These calculated values have been blurred a little, so none is exact

crystal	space group	system	method	remark	result
In0.5Ga0.5As, with In and Ga in alternate (001) planes (the real alloy is mostly random)	-	S_As-S_As complex	approximate HSE06	-	binding energy of the complex formed via S_As(+1) + S_As(+1) → S_As–S_As(+2) -0.03 eV
wurtzite AlN	-	Zn on Al's site next to Zn on Al's site	approximate HSE06	-	(-1/-2) level measured from the valence band maximum 2.07 eV
HfO2	Pca21	complex of substitutional yttrium on the hafnium sublattice and zirconium on the hafnium site	approximate HSE06	-	0/-1 charge-state transition energy above the VBM 0.87 eV
β-Ga2O3	-	first-neighbour pair formed by substitutional Ca on the Ga site and Cl occupying one O site	approximate HSE06	-	pair binding energy (Ca_Ga(0) + Cl_O(+1) → Ca_Ga–Cl_O(+1)) 0.23 eV
θ-Al2O3	C2/m	Hf substituting for Al paired with an Al vacancy	approximate HSE06	at or just beyond a band edge in HSE06	thermodynamic charge transition level (-2/-3) from the valence band 6.79 eV
monoclinic ZrO2	P21/c	La in place of one Zr atom next to a Mg atom occupying a Zr site	approximate HSE06	the host may rearrange around La_Zr–Mg_Zr(+1); a lower state of La_Zr–Mg_Zr(+1) may be missing; the host may rearrange around La_Zr–Mg_Zr(0)	+1/0 transition level relative to the CBM (downward) 4.13 eV
beta-Si3N4	-	V_Si defect immediately neighbouring the Hf_Si substitutional defect	approximate HSE06	Hf_Si–v_Si(0) can rearrange into a lower defect; the host may rearrange around Hf_Si–v_Si(0); Hf_Si–v_Si can rearrange into a lower defect; v_Si can rearrange into a lower defect	binding energy of the neutral pair 1.26 eV
3C-SiC	-	substitutional N on the C site immediately neighbouring one C atom in place of a host Si atom	approximate HSE06	-	location of ε(+1/0) above the valence band edge 2.43 eV
HfZrO4	Pc	substitutional Si on the Hf sublattice paired with Si at a Hf site, an ordered alloy	approximate HSE06	-	binding energy (positive if they attract) (Si_Hf(0) + Si_Hf(0) → Si_Hf–Si_Hf(0)) 1.14 eV
α-quartz SiO2	-	Ca(i) carrying total charge +2	approximate r2SCAN	-	long-range migration barrier (along [0 0 1]) 0.87 eV
fluorite CaF2	-	Na on Ca's site next to a vacancy of F	approximate HSE06	-	transition level above valence band (0/-1) 8.76 eV
BeO	P63mc	Au migration by the interstitial mechanism, wurtzite, charge -1	approximate HSE06	In r2SCAN a form with the displaced host atom further from the guest, or the host further rearranged, lies up to 0.3 eV below the lowest compact form	long-range migration barrier (within the (0 0 1) plane) 1.24 eV
rutile SnO2	P42/mnm	nearest-neighbour pair of an interstitial H atom and N on the O sublattice	approximate HSE06	N_O–H_i(+5) may not be converged; the host may rearrange around N_O–H_i(+5); N_O(+4) may not be converged; the host may rearrange around N_O(+4)	binding energy (positive if they attract) (N_O(+4) + H_i(+1) → N_O–H_i(+5)) -1.08 eV
sinoite (Si2N2O)	-	F on O's site next to a vacancy of Si	approximate HSE06	the host may rearrange around F_O–v_Si(+1); v_Si can rearrange into a lower defect	binding energy of the +1 complex 3.56 eV
ZB GaAs	-	one Ga atom in place of a host As atom as a nearest neighbour of the H_i defect	approximate HSE06	-	fixed-charge binding energy for Ga_As(0) + H_i(+1) → Ga_As–H_i(+1) 0.93 eV
silicon	-	B_Si substitution next to an extra, interstitial H atom	approximate HSE06	-	binding energy (positive if they attract) (B_Si(-1) + H_i(+1) → B_Si–H_i(0)) 0.74 eV